We used a machine-learned model to estimate what the named method would give for every value below; these are not calculations or measurements. Some random noise has been added.

Property: segregation energy (minimum dopant energy over interface sites minus its energy within the semiconductor); system: the amorphous Al₀.₆Si₀.₄O₁.₇/Si(001) interface with the B-on-Si substitution (remark: an idealized interface; a learned potential made the glass); estimated DFT-r2SCAN value: -0.4 eV.
In this work, the segregation energy (best interface site versus semiconductor bulk, negative values favour pile-up) for an extra Co atom between lattice sites at the interface that Si(001) forms with ZrGe₂ (C49) (remark: an idealized interface) at the estimated DFT-r2SCAN level is -2.2 eV.
What does estimated DFT-r2SCAN give for the solute segregation energy (energy with the dopant at its preferred interface site less that with it in the semiconductor) of a single Bi atom replacing Si at the junction of V₃Ge and Si(001) (remark: an idealized interface)? -1.3 eV.
If you need the segregation energy per atom (most stable interface position minus a position inside the semiconductor) for ScPt₃ (relaxed from COD 1523300) on Si(001) with an interstitial Nb atom at the interface (remark: an idealized interface), estimated DFT-r2SCAN gives -2.54 eV.
Density functional theory with estimated DFT-r2SCAN puts the best-site segregation energy (interface minus semiconductor interior) for an extra S atom between lattice sites at the interface of SiGe(001) with an overlayer of Yb (remark: an idealized interface) at -6.79 eV.
The short answer is that the estimated DFT-r2SCAN best-site segregation energy for Bi on the Si sublattice at the buried interface of Cu-covered Si(001) (remark: an idealized interface) is about -0.8 eV.
For the interfacial dopant segregation energy of one B atom in an interstitial position at the buried interface of HfIr₃-covered SiGe(110) (remark: an idealized interface), estimated DFT-r2SCAN yields -4.66 eV.
For reference, the estimated DFT-r2SCAN bulk-to-interface transfer energy (dopant energy at the best interface site minus that in the semiconductor) for Sn occupying one Si site at the interface of Si(001) with an overlayer of Pd (remark: an idealized interface) is about -0.43 eV.
With estimated DFT-r2SCAN, the best-site segregation energy (interface minus semiconductor interior) for the Mo_i defect at the buried interface of Ru₂Si-covered SiGe(001) (remark: an idealized interface) is -1.6 eV.
If you need the bulk-to-interface transfer energy (dopant energy at the best interface site minus that in the semiconductor) for Zn at an interstitial site at the plane of contact between HfRh and Si(001) (remark: an idealized interface), estimated DFT-r2SCAN gives -1.9 eV.
